Estimated by a model fitted to DFT

estimated HSE06 hybrid DFT predicts that a W–Mg defect pair (W_Zr–Mg_Zr) in monoclinic zirconia has a binding energy (positive if they attract) (Mg_Zr(-2) + W_Zr(+1) → Mg_Zr–W_Zr(-1)) of 0.61 eV.

surrogate HSE06 hybrid DFT gives a S–F defect pair (S_C–F_Si) in 3C-silicon carbide (remark: shallow levels aren't counted) a transition level below conduction band (+1/0) of 0.18 eV.

ML-predicted HSE06 hybrid DFT predicts that a Zr–W defect pair (Zr_Hf–W_Hf) in ferroelectric orthorhombic hafnium oxide (remark: shallow levels aren't counted) has a transition level above valence band (+2/+1) of 2.99 eV.